Estimates, from a fitted model

For each compound: ML-estimated band gap [electron-volts]; ML-estimated highest zone-center phonon frequency [THz]
ZnB2Se4: 3.06 19
Na0.79Li0.21VO3: 2.86 30
Yb2Ta2SO7: 3.35 24
ZnHg3Te1.75Se0.25Cl4: 2.55 9.7
SrZn1.98Mn0.02As2: 0.97 6.2
ScAgS2: 2.07 10
SnBi3SbSe7: 0.45 5.7
Ag2Cd3(GeS4)2: 2.36 12
CsGeHO3: 5.19 56
K2GeTe3 (#64): 1.16 7.5
Ta6TlHgCl18: 1.35 13
Ta0.01W0.99Se3 (#14): 0.96 9.7
LiTiAu3S4: 1.55 13
In2Bi3IO7: 2.55 18
Sn1.03Te0.95S0.05: 0.25 2.1
EuDy2S4: 1.74 9.3
Sc1.4Er0.6O2Se: 2.63 16
CdIn3GaS7: 2.47 11
P21/c Li2HfP2O8: 6.54 35
Sr5Ga3Ni3O9F7: 4.01 22
Sn0.4Ge0.6O: 1.60 18
PdH2O2: 2.04 80
PdHgSBr: 1.89 12
DyH3: 2.55 45